{"compound": "InPtBa", "space_group": "C2/m", "method": "ML-r2SCAN meta-GGA", "predicted VBM–CBM gap [eV]": 0.0}
{"compound": "amorphous Se-Sb (13 at.% Sb, balance Se)", "method": "ML-r2SCAN+D3", "remark": "a learned potential made the glass", "predicted electronic gap not counting tail states [eV]": 1.3}
{"compound": "largely disordered Zn3Pt/a-ZrO2 interface, with 2 interfacial O atoms per nm²", "method": "ML-r2SCAN meta-GGA", "remark": "a learned potential made the glass", "unrelaxed interfacial separation energy per unit area [J m⁻²]": 2.5}
{"compound": "silver(110)–1L h-BN interface", "method": "ML-r2SCAN+rVV10 with HSE06 band edges", "remark": "this method failed a lab check", "barrier height ΦBn [eV]": 2.3}
{"compound": "bilayer NbSe2I2", "method": "ML-r2SCAN+rVV10", "remark": "this method failed a lab check", "work of separation [J m⁻²]": 0.23}
{"compound": "amorphous Bi64Sr36 oxide", "method": "ML-r2SCAN+rVV10", "remark": "a learned potential made the glass", "material density [g/cm³]": 6.9}
{"compound": "ZrRu(110) [Pm-3m] contact to strontium oxide (100) [Fm-3m]", "method": "ML-r2SCAN+rVV10 with HSE06 band edges", "remark": "this method failed a lab check", "barrier height ΦBn [eV]": 0.9}
{"compound": "MoCa2CdO6", "space_group": "P-1", "method": "ML-r2SCAN meta-GGA", "effective mass of holes [m_e]": 3.2}
{"compound": "amorphous SiO2/HfO2 interface with 10.9×10¹⁴ cations per cm² (50% Na, 50% La) added as an oxide layer", "method": "ML-r2SCAN meta-GGA", "remark": "a learned potential made the glass; this method failed a lab check; the HfO2 is largely crystalline", "ΔVt [V]": -1.19}
{"compound": "MgZnInAgSe4", "space_group": "P-4m2", "method": "ML-HSE06 hybrid DFT", "predicted VBM–CBM gap [eV]": 1.7}
{"compound": "WKCsF6", "space_group": "P63/m", "method": "ML-r2SCAN+U", "predicted VBM–CBM gap [eV]": 2.4}
{"compound": "Ac2Gd4Bi12O27", "space_group": "C2", "method": "ML-r2SCANh", "static dielectric constant ε0": 34}
{"compound": "TaBiLi2O6", "space_group": "R-3", "system": "neutral O vacancy (V_O), oxygen chemical potential at its upper limit", "method": "ML-r2SCANh", "formation energy E_f [eV]": 1.8}
{"compound": "Cd0.9375Mg0.0625Se/Zn0.5Mg0.5Se heterostructure on a (001) Al0.6875Ga0.3125As substrate", "method": "ML-HSE06 + SOC", "remark": "this method failed a lab check", "VBM of Cd0.9375Mg0.0625Se relative to Zn0.5Mg0.5Se [eV]": 0.5}
{"compound": "TcTa3YC4(111) surface", "space_group": "Pc", "method": "ML-BEEF-vdW, on RPBE's structures", "energy of adsorption Ead of hydrogen at the BEEF-vdW level [eV]": -0.9}
{"compound": "bcc Ta", "system": "dilute limit of Mn doping", "method": "ML-r2SCAN meta-GGA", "solution energy relative to the elemental solute [eV]": 0.3}